A fitted model's guesses for known or invented materials (not calculations).

Rb3YZnRh2Cl14 in C2/c
functional: ML-hybrid DFT (HSE06)
estimated band-gap energy: 3.41 eV

PuScCaO<sub>6</sub> in P-31c
functional: ML-hybrid DFT (HSE06)
estimated band-gap energy: 3.31 eV

SrCd2HgP2Cl2 in P-1
functional: ML-hybrid DFT (HSE06)
estimated band-gap energy: 2.26 eV

WMoSi2P6 in P-3m1
functional: ML-hybrid DFT (HSE06)
estimated band-gap energy: 0.57 eV

Pd<sub>3</sub>Fr<sub>2</sub>Te<sub>4</sub> in Fmmm
functional: ML-hybrid DFT (HSE06)
estimated band-gap energy: 1.26 eV

AgAcCaSe<sub>2</sub>S in Cmcm
functional: ML-hybrid DFT (HSE06)
estimated band-gap energy: 2.38 eV

V<sub>2</sub>La<sub>10</sub>Sb<sub>3</sub>As<sub>10</sub> in P3m1
functional: ML-hybrid DFT (HSE06)
estimated band-gap energy: 0.00 eV

Ce(H<sub>2</sub>AsO<sub>2</sub>)<sub>3</sub>·H<sub>2</sub>O in P-1
functional: ML-hybrid DFT (HSE06)
estimated band-gap energy: 3.74 eV

PbSnCdCrZr<sub>2</sub>O<sub>12</sub> in C2/m
functional: ML-hybrid DFT (HSE06)
estimated band-gap energy: 2.31 eV

Al<sub>2</sub>SiS<sub>5</sub> in C222<sub>1</sub>
functional: ML-hybrid DFT (HSE06)
estimated band-gap energy: 3.49 eV

TbYTe<sub>3</sub> in Pnma
functional: ML-hybrid DFT (HSE06)
remark: 4f levels left out
estimated band-gap energy: 0.79 eV

As<sub>7</sub>PO<sub>20</sub> in Immm
functional: ML-hybrid DFT (HSE06)
estimated band-gap energy: 2.48 eV

FeNa<sub>6</sub>As<sub>5</sub>S<sub>12</sub> in C2
functional: ML-hybrid DFT (HSE06)
estimated band-gap energy: 1.92 eV

C8H10N8O2 in P21/c
functional: ML-hybrid DFT (HSE06)
estimated band-gap energy: 3.97 eV

MoInAuS<sub>4</sub> in Pc
functional: ML-hybrid DFT (HSE06)
estimated band-gap energy: 1.42 eV

Rb2CaCe2S6 in C2/m
functional: ML-hybrid DFT (HSE06)
estimated band-gap energy: 2.55 eV

CeSc<sub>2</sub>Na<sub>3</sub>S<sub>6</sub> in C2/m
functional: ML-hybrid DFT (HSE06)
estimated band-gap energy: 2.48 eV

Sb<sub>2</sub>OSe<sub>2</sub> in P4/nmm
functional: ML-hybrid DFT (HSE06)
estimated band-gap energy: 0.17 eV

HAgF6 in R-3
functional: ML-hybrid DFT (HSE06)
estimated band-gap energy: 2.69 eV

C<sub>10</sub>H<sub>11</sub>Y<sub>3</sub>OS in P2<sub>1</sub>
functional: ML-hybrid DFT (HSE06)
estimated band-gap energy: 3.63 eV

Sc<sub>4</sub>CuYS<sub>8</sub> in P1
functional: ML-hybrid DFT (HSE06)
estimated band-gap energy: 1.91 eV

PtCl2F2 in Cmmm, #65
functional: ML-hybrid DFT (HSE06)
estimated band-gap energy: 2.04 eV

CsP<sub>3</sub>O<sub>6</sub> in P1
functional: ML-hybrid DFT (HSE06)
estimated band-gap energy: 5.62 eV

Cd<sub>2</sub>TeSe in P3m1
functional: ML-hybrid DFT (HSE06)
estimated band-gap energy: 1.08 eV